Values estimated by a neural network (not calculations)

tetragonal TaAl (P4/nmm, tetragonal) by ML-r2SCAN → elastic anisotropy (universal index) 2.1
orthorhombic Be2Mg3Sn2 (Pnma, orthorhombic) by ML-r2SCAN → elastic anisotropy (universal index) 0.4
tetragonal Ba3Al2O6 (I4/mmm, tetragonal) by ML-r2SCAN → elastic anisotropy (universal index) 2.1
monoclinic ZrMo2Ge6 (C2/m, monoclinic) by ML-r2SCAN → elastic anisotropy (universal index) 0.21
triclinic SrMgSb2F14 (P-1, triclinic) by ML-r²SCAN+rVV10 → elastic anisotropy (universal index) 1.0
CaRhCoSi2 (I-4m2) by ML-r2SCAN → elastic anisotropy (universal index) 0.20
hexagonal Ca4Be3H14 (P-62m, hexagonal) by ML-r2SCAN → elastic anisotropy (universal index) 0.13
Ag2InTe3 (Cc) by ML-r²SCAN+rVV10 → elastic anisotropy (universal index) 2.3
rhombohedral Sc2CrSrS6 (R3, rhombohedral) by ML-r2SCAN → elastic anisotropy (universal index) 0.6
monoclinic N11H11ClO3 (P21, monoclinic) by ML-r²SCAN+rVV10 → elastic anisotropy (universal index) 1.5
orthorhombic SrRhAs2 (Cmcm, orthorhombic) by ML-r2SCAN → elastic anisotropy (universal index) 0.3
tetragonal Er2MgZn3Al4 (P-4m2, tetragonal) by ML-r2SCAN → elastic anisotropy (universal index) 0.24
triclinic NaLaTa3Fe4WO18 (P-1, triclinic) by ML-r²SCAN+U → elastic anisotropy (universal index) 0.28
cubic VCu2Mg (Fm-3m, cubic) by ML-r2SCAN → elastic anisotropy (universal index) 2.2
monoclinic RaCaGeO4 (P21/m, monoclinic) by ML-r2SCAN → elastic anisotropy (universal index) 5
orthorhombic LaAg2 (Imma, orthorhombic) by ML-r2SCAN → elastic anisotropy (universal index) 0.8
monoclinic Pb2Mn2ZrS5 (C2/m, monoclinic) by ML-r2SCAN → elastic anisotropy (universal index) 1.0
tetragonal AlSiMo3Ir6Pt4 (P4/mmm, tetragonal) by ML-r2SCAN → elastic anisotropy (universal index) 0.3
Y4PdSn8 (Pmm2) by ML-r2SCAN → elastic anisotropy (universal index) 0.4
Th2Ti3Bi2 (C2/m) by ML-r2SCAN → elastic anisotropy (universal index) 0.9
CaSn4 (Cmcm) by ML-r2SCAN → elastic anisotropy (universal index) 1.0
LaNiPdIn5 (Imm2) by ML-r2SCAN → elastic anisotropy (universal index) 0.20
Ta4NbBa3 (I4/mmm) by ML-r2SCAN → elastic anisotropy (universal index) 2.2
Sc2Cr2O7 (P-421c) by ML-r²SCAN+U → elastic anisotropy (universal index) 0.15
Ca3Te5 (P63/mmc) by ML-r2SCAN → elastic anisotropy (universal index) 0.6
AgLaFeF6 (C2/c) by ML-r²SCAN+U → elastic anisotropy (universal index) 1.7
orthorhombic BAl4Se7 (Pmn21, orthorhombic) by ML-r2SCAN → elastic anisotropy (universal index) 0.5
LaCuP2Al (I-4m2) by ML-r2SCAN → elastic anisotropy (universal index) 0.8
orthorhombic Ca2ZnGe4As2Ir (Imm2, orthorhombic) by ML-r2SCAN → elastic anisotropy (universal index) 1.1
Zr16Ga16PdAu7 (P4/mbm) by ML-r2SCAN → elastic anisotropy (universal index) 0.4
monoclinic Zn2Ta2AlO8 (C2/c, monoclinic) by ML-r²SCAN+U → elastic anisotropy (universal index) 0.5
monoclinic Sr2TiOF6 (Cc, monoclinic) by ML-r2SCAN → elastic anisotropy (universal index) 0.6